In place of calculations or measurements, all entries below give a machine-learned model's estimate of what the named method would yield. Some random noise has been added.

The table lists the estimated hybrid DFT (HSE06) complex binding energy (positive = bound) for neutral pair from neutral constituents for the Se–Mg complex (Se_N–Mg_Ga) in gallium nitride GaN as 3.34 eV.
Note that the estimated r2SCAN+rVV10 work of separation for the Fe(110)/B-terminated TiB2(0001) interface with chlorine at 0.67 monolayer coverage (remark: this method has passed no lab check, and failed one on pairs that react) is 0.64 J m-2.
We report the estimated hybrid DFT (HSE06) binding energy (positive if they attract) (between neutral defects) for a vacancy of W next to interstitial Ag in 2H-WSe2 (P63/mmc) as about 2.4 eV.
For the work of separation for W(110) on V2C(111) with hydrogen at an areal density of 3.4 nm^-2 where the two meet (remark: not checked against measurements), the estimated DFT (r2SCAN) value is 3.8 J m-2.
The short answer is that the estimated DFT (r2SCAN) best-site segregation energy for zinc occupying one Si site sitting between the PdSi film and the Si(110) surface (remark: an idealized interface) is -2.2 eV.
In this work, the binding energy (positive if they attract) (between neutral defects) for vanadium on Ge's site next to W on Ge's site in zinc-blende SiGe (F-43m, an ordered alloy) at the estimated hybrid DFT (HSE06) level is 1.3 eV.
What does estimated hybrid DFT (HSE06) give for the total association energy (energy released when the vacancy and all dopants come together, all species neutral) of a complex of one vacancy and three P and one Ga on adjoining lattice sites in Si? 6.49 eV.
Property: total binding energy (fully separated minus clustered, neutral charge states throughout); system: a vacancy decorated with three Ge and one In on adjacent substitutional sites in diamond cubic Si (Fd-3m); estimated hybrid DFT (HSE06) value: 3.60 eV.
This section concerns the Pd(001)/tetragonal zirconia-type ZrO2(101) interface with hydrogen at a coverage of 0.58 ML (remark: this method failed a lab check: a work of adhesion's change between two substrates), whose relaxed separation work (lower of the values for leaving the impurity on the film or on the substrate) in estimated r2SCAN+rVV10 is about 0.95 J m-2.
For interstitial oxygen at the plane of contact between NiP and Si(110) (remark: an idealized interface), the segregation energy per atom (most stable interface position minus a position inside the semiconductor) expected from estimated DFT (r2SCAN) is -1.2 eV.
The estimated DFT (r2SCAN) segregation energy (negative when the best interface site is more stable than a site inside the semiconductor) for RhSn on Si(111) with one antimony atom in place of a host Si atom at the interface (remark: an idealized interface) is -0.9 eV.
